# Machine-learning estimates for known or invented materials (not simulated directly)

According to ML-HSE, tetragonal Li₃PaO₄ (I4/mmm) has a high-frequency polarizability α∞ of 9.5 Å³ per formula unit.